| Formula | Symmetry | System | Functional | Formation energy [eV] |
|---|---|---|---|---|
| yttrium boride Y4B | P21/m | neutral B-site vacancy (VB), B-rich | ML-r2SCAN | 1.27 |
| intermetallic Y16Au17In15 | C2/m | neutral In-site vacancy (VIn), In-rich | ML-r2SCAN | 1.80 |